Estimated by a model fitted to DFT

[ML-estimated DFT (r2SCAN)] Nb [Im-3m], Ba migration by the vacancy mechanism, bcc, on Nb's site, paired with a vacancy of Nb: migration barrier = 1.47 eV
[estimated DFT (r2SCAN)] HfO2 [P21/c], W migration by the interstitial mechanism, monoclinic, charge +6: migration barrier = 2.43 eV
[surrogate DFT (r2SCAN)] ZnTe [F-43m], Ru migration by the interstitial mechanism, zinc-blende, charge +3: migration barrier = 1.27 eV
[estimated DFT (r2SCAN)] bixbyite Y2O3, diffusion of interstitial niobium, q=+5: migration barrier = 2.09 eV
[ML-estimated DFT (r2SCAN)] 4H-SiC, diffusion of interstitial cobalt, q=+3: migration barrier = 3.19 eV
[ML-estimated DFT (r2SCAN)] α-quartz GeO2, diffusion of interstitial hydrogen, q=-1: migration barrier = 0.7 eV
[ML-estimated hybrid DFT (HSE06)] wurtzite AlN, diffusion of interstitial manganese, q=0: migration barrier = 1.19 eV
[estimated DFT (r2SCAN)] orthorhombic NiSi, vacancy-assisted diffusion of substitutional zinc on silicon sites: migration barrier = 1.75 eV
[estimated DFT (r2SCAN)] zinc blende BAs, diffusion of interstitial silicon, q=+2: migration barrier = 1.59 eV
[estimated DFT (r2SCAN)] Cu [Fm-3m], As migration by the vacancy mechanism, fcc, on Cu's site, paired with a vacancy of Cu: migration barrier = 0.85 eV
[estimated hybrid DFT (HSE06)] rutile SnO2, diffusion of interstitial bromine, q=+1: migration barrier = 0.52 eV
[ML-estimated DFT (r2SCAN)] Cu2O [Pn-3m], In migration by the interstitial mechanism, cuprite, charge +3: migration barrier = 0.59 eV
[estimated hybrid DFT (HSE06)] ordered zinc blende SiGe, diffusion of interstitial zirconium, q=+4: migration barrier = 2.08 eV
[ML-estimated DFT (r2SCAN)] zinc blende CdTe, diffusion of interstitial tin, q=0: migration barrier = 0.62 eV
[surrogate DFT (r2SCAN)] rock salt MgO, vacancy-assisted diffusion of substitutional chlorine on oxygen sites, q=-1: migration barrier = 5.07 eV
[estimated DFT (r2SCAN)] hcp Co, vacancy-assisted diffusion of substitutional nickel on cobalt sites: migration barrier = 0.81 eV
[surrogate DFT (r2SCAN)] InP [F-43m], Re migration by the vacancy mechanism, zinc-blende, on In's site, paired with a vacancy of In, charge -2: migration barrier = 2.2 eV
[estimated DFT (r2SCAN)] ordered ferroelectric HfZrO4, diffusion of interstitial tantalum, q=+2: migration barrier = 2.24 eV
[ML-estimated DFT (r2SCAN)] C [Fd-3m], Si migration by the interstitial mechanism, diamond-cubic, charge -2: migration barrier = 4.64 eV
[surrogate DFT (r2SCAN)] bulk 2H-MoS2, diffusion of interstitial chlorine, q=-1: migration barrier = 0.93 eV
[ML-estimated DFT (r2SCAN)] ordered crystalline InGaZnO4, diffusion of interstitial cobalt, q=+1: migration barrier = 0.52 eV
[estimated DFT (r2SCAN)] TaN [P-6m2], In migration by the vacancy mechanism, WC-type, on N's site, paired with a vacancy of N: migration barrier = 5.17 eV
[ML-predicted DFT (r2SCAN)] zinc blende GaSb, diffusion of interstitial molybdenum, q=+1: migration barrier = 0.97 eV
[ML-predicted DFT (r2SCAN)] zinc blende ZnS, vacancy-assisted diffusion of substitutional silicon on sulfur sites, q=-2: migration barrier = 2.8 eV